Rough figures, taken from calculations and perturbed at random.

With approximate r²SCAN+rVV10 with HSE06 band edges, the valence-band offset (Ag3AsS3 minus CaCd2P2) for the proustite Ag3AsS3(11-20)/trigonal CaCd2P2(10-11) interface is about -0.2 eV.
Result for monolayer ZrNCl on Nb2CS2, approximate r²SCAN+rVV10 level, unrelaxed W_sep: about 0.36 J m-2.
Approximate DFT-HSE06 predicts the association energy (positive means attraction) for E_F at the VBM for the Ge_{Al}-Be_{Al} associate in wurtzite aluminum nitride (P63mc, No. 186) to be -0.08 eV.
Within the approximate DFT-r2SCAN approximation, the minimum energy found with respect to the nearest pair for charge -2 and defect–defect distance 3.61 Å for the Mg_{B}-Mg_{B} associate in c-boron nitride takes the value about -0.35 eV.
Approximate r²SCAN+rVV10 with HSE06 band edges predicts the n-type Schottky barrier height for tetragonal MoSi2(001)/zinc-blende AlSb(110) (remark: this method failed a lab check: a barrier's change between two metals on one substrate) to be 1.35 eV.
For C on N's site next to interstitial F in wurtzite GaN (P63mc) (remark: C_N–F_i can rearrange into a lower defect; F_i can rearrange into a lower defect), we find the approximate DFT-HSE06 association energy (positive means attraction) for neutral pair from neutral constituents to be about 2.4 eV.
In the approximate DFT-r2SCAN description of crystalline Nb3AlN4 on amorphous Al2O3 (remark: a learned potential made the glass), the rigid work of separation is about 2.07 J m-2.
Question: For Sb in Ni at 600 K, what is the GB segregation energy at the energetically preferred site in approximate DFT-r2SCAN? Answer: about -1.2 eV.
Density functional theory with approximate DFT-r2SCAN puts the minimum energy found with respect to the nearest pair for charge -1 and defect–defect distance 4.02 Å for the Sn_{Hf}-N_{O} associate in monoclinic hafnium oxide (P21/c, No. 14) at 0.3 eV.
The energy barrier for migration within the (0 0 1) plane obtained with approximate DFT-r2SCAN for F migration by the interstitial mechanism in InGaAs2 (P-4m2, ordered zinc-blende, charge -1) (remark: The lowest form's or the saddle's largest moves, in the smaller cell and then in HSE06, add up to over 0.8 Å, so HSE06's value is less sure) is about 0.11 eV.
Evaluating the association energy (positive means attraction) for (La_{Hf}-Si_{Hf})^{-} formed from La_{Hf}^{-} + Si_{Hf}^{0} for the Si_{Hf}-La_{Hf} associate in monoclinic hafnium oxide with approximate DFT-HSE06 gives about 0.57 eV.
In the case of the V_{In}-Zr_{In} associate in bixbyite indium oxide (Ia-3, No. 206), the association energy (positive means attraction) for E_F at the CBM from approximate DFT-HSE06 is 1.7 eV.
The approximate DFT-r2SCAN prediction for the E_m (3D, upper bound) of Ti_{i} migration in monoclinic hafnium oxide (q = +4) is about 2.88 eV.
Estimated ideal work of separation for B2 ErMg(110) grown on hexagonal C(0001) (approximate r²SCAN+rVV10): about 0.95 J m-2.
